These notes report only estimates from a machine-learned model of what the named methods would give, not calculations or measurements. Some random noise has been added.

The short answer is that the estimated r2SCAN+rVV10 interfacial work of separation for Nb-ended Nb2AlC(0001) (211 MAX structure) coated with In(101), with 4.0 atoms of Ti per square nanometre at the boundary (remark: this method has passed no lab check, and failed one on pairs that react) is 3.5 J/m².
The estimated r2SCAN prediction for the relaxed work of separation (impurity left on the energetically preferred surface) of the Fe(110)/α-MoB-type MoB(112) interface after the addition of 6.9 atoms of C per square nanometre (remark: not checked against measurements) is 4.0 J/m2.
In the estimated r2SCAN+rVV10 description of the Ir(111)/ZnAl2O4(001) (spinel structure) interface with N impurities at 9.2e14 cm⁻² (remark: this method failed a lab check: a work of adhesion's change between two substrates), the separation energy per unit area (after relaxation, impurity kept on the side that minimizes the energy) is about 0.73 J/m2.
Evaluating the impurity-modified work of separation for Au(111) in contact with rock salt-type NbN(001) across an interface containing an amount of Mn equivalent to 1/2 ML (remark: not checked against measurements) with estimated r2SCAN gives 2.3 J/m².
The estimated r2SCAN+rVV10 result for the film-substrate work of separation (including relaxation, with the impurity remaining on the surface where it is more stable) of Sn(100) on FeSi-type CoSi(110) with 8.6e14 atoms/cm² of N where the two meet (remark: this method has passed no lab check, and failed one on pairs that react) is about 1.7 J/m².
For the work of separation for the Ta(110)/B-type pentoxide-type Nb2O5(111) interface after the addition of a sheet density of 1.2e15 B atoms per cm² (remark: not checked against measurements), the estimated r2SCAN value is 0.9 J/m².
The relaxed adhesion energy (work per area to split the interface, minimized over which surface keeps the impurity) obtained with estimated r2SCAN for Mo(110) on CrB-type NbB(010) with F at 0.67 monolayer coverage trapped beneath the film (remark: not checked against measurements) is 0.71 J/m2.
Note on the W(110)/NaF(001) (rock salt structure) stack with 2.4 atoms of Ti per square nanometre between the layers (remark: not checked against measurements): relaxed adhesion energy (work per area to split the interface, minimized over which surface keeps the impurity) with estimated r2SCAN is about 0.68 J/m².
Density functional theory with estimated r2SCAN+rVV10 puts the interfacial work of separation (both surfaces relaxed, impurity retained by the one that binds it more strongly) for Sn(100) in contact with PtSi(111) (MnP structure) across an interface containing an amount of Cl equivalent to 0.43 ML (remark: this method has passed no lab check, and failed one on pairs that react) at about 0.9 J/m².
Going by estimated r2SCAN, the relaxed work of separation (impurity left on the energetically preferred surface) for Ta-ended TaN(10-11) (tungsten carbide structure) coated with Ga(010), with H impurities at 3.7e14 cm⁻² at the boundary (remark: not checked against measurements) should be about 1.68 J/m².
Turning to the Cr(110)-on-TiO2(100) (rutile structure) interface carrying 7.4e14 atoms/cm² of F (remark: this method failed a lab check: a work of adhesion's change between two substrates), the estimated r2SCAN+rVV10 relaxed separation work amounts to about 1.68 J/m².
Question: For rutile-type SnO2(101) covered first with Mn at a coverage of 3/4 ML and then with Cu(111) (remark: not checked against measurements), what is the interfacial work of separation in estimated r2SCAN? Answer: 2.9 J/m².
At the estimated r2SCAN level, the relaxed work of separation for the TiN(001)/TiB(210) (FeB structure) interface after the addition of Cl at a coverage of 0.11 ML (remark: not checked against measurements) is 0.3 J/m².
For the Ag(111)-on-SiO2(111) (α-cristobalite structure) interface carrying 5.7 atoms/nm² of S (remark: not checked against measurements), the relaxed adhesion energy (work per area to split the interface, minimized over which surface keeps the impurity) at the estimated r2SCAN level of theory is 0.1 J/m².
We consider Pt(111)/rutile-type RuO2(100) with 1.2e15 Al atoms per square centimetre between film and substrate (remark: not checked against measurements), for which the estimated r2SCAN relaxed work of separation is about 3.2 J/m².
Question: For an overlayer of W(110) on α-cristobalite-type SiO2(101) with 0.73 ML of B at the buried interface (remark: not checked against measurements), what is the work of separation (relaxed separated slabs minus the joined interface, per unit area, with the impurity on its preferred side) in estimated r2SCAN? Answer: about 0.1 J/m2.
The estimated r2SCAN+rVV10 prediction for the relaxed work of separation (impurity left on the energetically preferred surface) of the Au(001)/Ta2B(101) (CuAl2 structure) interface with O impurities at 8.4e14 cm⁻² (remark: this method has passed no lab check, and failed one on pairs that react) is about 1.0 J/m2.
With estimated r2SCAN+rVV10, the relaxed work of separation for the Mo(110)/BaO-ended cubic perovskite-type BaTiO3(001) stack with Mg at 0.56 monolayer coverage between the layers (remark: this method failed a lab check: a work of adhesion's change between two substrates) is about 1.0 J/m2.
